Output of a DFT surrogate for known or invented materials:

## BCdH5 [I2_12_12_1], (010) surface plane
ML-DFT (r2SCAN) results
E_surf: 0.1 J/m^2

## Co7Si2 [P-3m1], (01-12) surface plane
ML-DFT (r2SCAN) results
E_surf: 2.2 J/m^2

## InZr2Si4 [P2/m], (001) surface
ML-r2SCAN+rVV10 results
workfunction: 4.3 eV

## BL Nb2NiSe6
ML-r2SCAN+rVV10 results
remark: this method failed a lab check
ideal work of separation: 0.35 J/m^2

## BiGaPt2Zr2 [I-42d], tin substitutional on bismuth (Sn(Bi)), in the growth limit that most favours this defect
ML-r2SCAN with HSE06 band edges results
remark: further charges may be stable
formation energy for EF in the middle of the band gap: -0.2 eV

## single-layer WSe2 contacted by TaS2
ML-r2SCAN+rVV10 with HSE06 band edges results
remark: this method failed a lab check
Schottky barrier height for electrons: 1.9 eV

## amorphous Zn41In29Zr16Mo14 oxide
ML-r2SCAN+rVV10 results
remark: a learned potential made the glass
mass density: 6.1 g cm⁻³

## Fm-3m MgSe(100) on R-3m KLaS2(0001)
ML-r2SCAN+rVV10 results
remark: this method failed a lab check
work of separation W_sep: 0.2 J/m^2

## interface of PbSnxTi1−xO3 (x = 0.5) with SrxPb1−xZrO3 (x = 0.5), strained to LaAl0.25Sc0.75O3 (001)
an ML model of a dielectric-dependent hybrid+SOC results
remark: this method failed a lab check
ΔEv (PbSn0.5Ti0.5O3 relative to Sr0.5Pb0.5ZrO3): -0.2 eV

## amorphous SiO2/HfO2 with an oxide layer of 75% Eu and 25% Yb
ML-DFT (r2SCAN) results
remark: a learned potential made the glass; this method failed a lab check; the HfO2 is largely crystalline
Vth change: -0.37 V

## Cu27Se20 [R3m], (10-11) surface plane
ML-DFT (r2SCAN) results
workfunction: 5.3 eV

## crystalline Tl3BaN4/amorphous ZrO2 interface
ML-DFT (r2SCAN) results
remark: a learned potential made the glass; this method failed a lab check
effective work function: 3.9 eV

## Cu3SeTaTe3 [R3m]
ML-r2SCAN+rVV10 results
valence-band hole effective mass: 0.5 mₑ

## C3N8O6 [P2_12_12]
ML-HSEsol results
predicted E_gap: 3.9 eV

## Zn (0001) on VB (111)
ML-r2SCAN+rVV10 results
remark: this method failed a lab check
work of separation W_sep: 2.5 J/m^2

## Re5Si3C [P63/mcm]
ML-DFT (r2SCAN) results
G-modulus: 137 GPa

## Cu3MoO4 [Pmmn]
ML-DFT (r2SCAN) results
bulk modulus B: 93 GPa

## film of GaF3 (01-12) on Bi2Se3 (0001)
ML-r2SCAN+rVV10 results
remark: this method failed a lab check
work of separation W_sep: 0.1 J/m^2

## Mg (0001) on Mo2C (101)
ML-r2SCAN+rVV10 results
remark: this method failed a lab check
work of separation W_sep: 2.6 J/m^2

## Bi3InTe6 [Cm]
ML-r2SCAN+rVV10 results
enthalpy of formation: -0.3 eV/atom

## amorphous Al35Sb26Te23Se16
ML-r2SCAN+rVV10 results
remark: a learned potential made the glass
Young's modulus of elasticity: 37 GPa

## amorphous ZrO2-SiO2 (molar ratio 65:35)
ML-DFT (r2SCAN) results
remark: a learned potential made the glass
ε(0): 14

## FrNb3O10Ra2 [P4/mmm], V(Fr) migration, ion charge: 2, path: the easiest
ML-HSE06 on a learned potential's paths results
migration energy: 1.7 eV

## amorphous Ge36Te33Sb23In8
ML-r2SCAN+D3 results
remark: a learned potential made the glass
predicted E_gap (excl. tail states): 1.0 eV

## amorphous Sb11Se6S83
ML-hybrid DFT (HSE06) results
remark: a learned potential made the glass
predicted E_gap (excl. tail states): 2.5 eV

## GaIn2O18Ru3Sr6 [C2/m]
ML-r2SCAN+rVV10 results
bulk modulus B: 170 GPa

## Ag3K2O3Rb [Pm], (21-1) surface plane, from the bulk band edges
ML-hybrid DFT (HSE06) results
ionization potential: 4.2 eV

## I in Cu at 450 K
ML-DFT (r2SCAN) results
Gibbs free energy of grain boundary segregation: -1.3 eV

## AgInSSe [Cc]
ML-r2SCAN and r2SCAN+rVV10 results
static εr: 10

## S2Si2Te [P2_1]
ML-r2SCAN+rVV10 results
bulk modulus B: 14 GPa

## Zr2NbBi [P4/mmm]
ML-DFT (PBEsol) results
enthalpy of formation: -0.2 eV/atom

## Cs2CuNbS4 [Imm2]
ML-hybrid DFT (HSE06) results
predicted E_gap: 3.1 eV